These calculated values have been blurred a little, so none is exact

zinc-blende GaAs (space group F-43m), Ga on As's site next to Mg on Ga's site; approximate HSE06; binding energy (positive if they attract) (Ga_As(+1) + Mg_Ga(-1) → Ga_As–Mg_Ga(0)) 0.85 eV
wurtzite GaN, 1NN complex of In on the Ga sublattice with an interstitial H atom; approximate HSE06; binding energy for E_F pinned at mid-gap 0.02 eV
polar orthorhombic HfO2, 1NN complex of Y substituting for Hf with Ta occupying one Hf site; approximate HSE06; energy gain upon Ta_Hf(+1) + Y_Hf(-1) → Ta_Hf–Y_Hf(0) 0.14 eV
wurtzite AlN, nearest-neighbor pair of Zr substituting for Al and Ga substituting for Al; approximate HSE06; binding energy (Fermi level at mid-gap) -0.27 eV
bixbyite In2O3, Sn on In's site next to Zr on In's site; approximate HSE06; binding energy (positive if they attract) (between neutral defects) -0.22 eV